In place of calculations or measurements, all entries below give a machine-learned model's estimate of what the named method would yield. Some random noise has been added.

The short answer is that the surrogate HSE06 hybrid DFT Eb for neutral pair from neutral constituents (isolated defects minus complex) for a pair made of interstitial Co and N at the O position (Co_i–N_O) in tetragonal strontium titanate is 2.9 eV.
Modelling a nearest-neighbor Cu(i)–W(i) pair in cuprite (Cu2O) with surrogate HSE06 hybrid DFT, one finds that the binding energy (energy released on pairing) for neutral pair from neutral constituents is 1.4 eV.
The surrogate HSE06 hybrid DFT functional places the complex binding energy for neutral defects (positive if bound) for Ca on Y's site next to interstitial Ag in cubic Y2O3 (Ia-3) at 4.6 eV.
If you need the binding energy of the complex for neutral pair from neutral constituents (isolated defects minus complex) for Sc on the Sn site complexed with Te on the O site in rutile SnO2, surrogate HSE06 hybrid DFT gives 2.00 eV.
Question: For Crᵢ–Bi_O in baddeleyite (ZrO₂), what is the complex binding energy (neutral pair from neutral constituents, positive means attraction) in surrogate HSE06 hybrid DFT? Answer: 2.7 eV.
The table lists the surrogate HSE06 hybrid DFT Eb for neutral pair from neutral constituents (positive if bound) for As incorporated on the O sublattice paired with Ru incorporated on the Hf sublattice in ferroelectric orthorhombic hafnium dioxide as about 2.86 eV.
For a system consisting of a defect pair in monolayer MoSe2 with H at a site normally held by Se next to substitutional Cl on the Se site (remark: all defects neutral), the surrogate HSE06 hybrid DFT binding energy is about 1.4 eV.
If surrogate HSE06 hybrid DFT is used for the complex formed by a C interstitial defect and a Cr interstitial defect in GaN (gallium nitride), the resulting binding energy (energy cost of separating the pair) for neutral defects is about 3.5 eV.
Surrogate HSE06 hybrid DFT | H at an interstitial site next to Cr at an interstitial site in GaAs | Eb (positive = bound) for neutral defects | about 1.35 eV
According to surrogate HSE06 hybrid DFT, the binding energy of the complex (energy released on pairing) for neutral pair from neutral constituents for the complex formed by a C-for-O substitution and a Nb-for-Si substitution (CO–NbSi) in hafnon (HfSiO4) equals 4.1 eV.
